| Compound | Symmetry | Theory | Refractive index n in the crystallographic c direction at λ = 589 nm |
|---|---|---|---|
| Bi8Te9S3O48 | Cmcm, #63 | ML-r2SCAN shifted to the HSE06 gap | 2.08 |
| CdFCl | R3m, #160 | ML-r2SCAN+rVV10 shifted to the HSE06 gap | 1.75 |
| Sr2BiInTe5 | Cmc21 | ML-r2SCAN+rVV10 shifted to the HSE06 gap | 4.11 |
| AuAgRb2Cl6 | I4/mmm, #139 | ML-r2SCAN+rVV10 shifted to the HSE06 gap | 1.98 |
| SrGeWO6 | P312, #149 | ML-r2SCAN shifted to the HSE06 gap | 1.94 |
| InPb2KBr6 | Pm, #6 | ML-r2SCAN+rVV10 shifted to the HSE06 gap | 2.25 |
| Co2H6Se5S5 | P2_12_12_1, #19 | ML-r2SCAN+rVV10 shifted to the HSE06 gap | 2.82 |
| PtSnTe | Pca21 | ML-r2SCAN shifted to the HSE06 gap | 5.17 |
| SrGe3As2PtSe6 | Pmc2_1, #26 | ML-r2SCAN shifted to the HSE06 gap | 3.91 |
| Tl5PSe4Br2 | Amm2, #38 | ML-r2SCAN shifted to the HSE06 gap | 2.99 |
| In8Cd8Sb8TeSe7 | P-1, #2 | ML-r2SCAN+rVV10 shifted to the HSE06 gap | 3.70 |
| HfAg3Y3Se8 | R-3m, #166 | ML-r2SCAN+rVV10 shifted to the HSE06 gap | 2.97 |
| Hf2FeF11 | Ibam, #72 | ML-r2SCAN+U shifted to the HSE06 gap | 1.56 |
| Mg2ZnP2 | P3m1 | ML-r2SCAN shifted to the HSE06 gap | 3.45 |
| Cd2AsBr2 | P2_1/c, #14 | ML-r2SCAN+rVV10 shifted to the HSE06 gap | 2.68 |
| BiCaLi | Pnma, #62 | ML-r2SCAN shifted to the HSE06 gap | 4.31 |
| Tl7BeFr7B12Sb7H17 | P2_12_12_1, #19 | ML-r2SCAN shifted to the HSE06 gap | 3.05 |
| C3H7SnNO6 | Pna2_1, #33 | ML-r2SCAN+U+rVV10 shifted to the HSE06 gap | 1.63 |
| Cd2TeSe | R3m, #160 | ML-r2SCAN+rVV10 shifted to the HSE06 gap | 2.85 |
| Ga4HfSr2Si4O18 | Cm, #8 | ML-r2SCAN shifted to the HSE06 gap | 1.68 |
| CoNiSnF8 | P-3m1 | ML-r2SCAN+U shifted to the HSE06 gap | 1.53 |
| HgZnTe2 | Pna21 | ML-r2SCAN+rVV10 shifted to the HSE06 gap | 3.45 |
| CeNaP2O7 | Pnma, #62 | ML-r2SCAN+U shifted to the HSE06 gap | 1.61 |